Pb(110) contact to SnS monolayer | ML-r2SCAN+rVV10 with HSE06 band edges (remark: this method failed a lab check) | n-type Schottky barrier 0.77 eV
NbSb2(001) [C2/m]/AlInP2(100) [P-4m2] [zincblende (110)] | ML-r2SCAN+rVV10 (remark: this method failed a lab check) | interfacial work of separation 1.94 J m-2
YPd3 on 4H-SiC(000-1) | ML-r2SCAN | specific interface energy γ_i 1.23 J m-2
amorphous Ge0.7Hf0.3O2 on SiGe | ML-r2SCAN with hybrid band edges (remark: a learned potential made the glass; this method failed a lab check) | conduction-edge offset (insulator minus the semiconductor) 1.17 eV
Ag2Cu4Si (space group P4/mmm) | ML-r2SCAN | G 35.7 GPa
NaCuI2 (space group P3m1), (11-21) surface | ML-r2SCAN | valence band maximum below the vacuum level 4.85 eV
W(110) on Si2N2O(010) (sinoite structure) | ML-r2SCAN+rVV10 with HSE06 band edges | n-type Schottky barrier 3.89 eV
Zn3AlSb3 (zinc aluminum antimonide) (space group P2/m, no. 10) | ML-r2SCAN+rVV10 | Drude plasma frequency 1.92 eV
UPr4La15Ge9N8 (space group Cmcm, no. 63) | ML-r2SCAN+rVV10 | incompressibility 77 GPa
Bi3In21SbAs7N32 (space group P-31m, no. 162) | ML-HSE06 | estimated bandgap 0.66 eV
NbMnPd6 intermetallic (space group P4/mmm, no. 123) | ML-r2SCAN | incompressibility 185 GPa
InGe2Se (space group P-3m1, no. 164) | ML-r2SCAN+rVV10 | estimated bandgap 0.30 eV
Ca3TaHg3O7 (space group C2/m) | ML-r2SCAN | direction-averaged phonon thermal conductivity of the isotopically pure crystal at 300 K from the Boltzmann transport equation with r2SCAN 4.7 W/m-K
(100)-oriented NdReO7C surface (space group P21/c, no. 14) | ML-r2SCAN+rVV10 | E_surf 0.43 J m-2
SrPdI6 (strontium palladium iodide) (space group R-3m, no. 166) | ML-HSE06 | estimated bandgap 0.23 eV
KAgSnTe2 (potassium silver tin telluride) (space group Pnma, no. 62), (101) surface | ML-RPBE | RPBE ΔE_ads(*O) 1.27 eV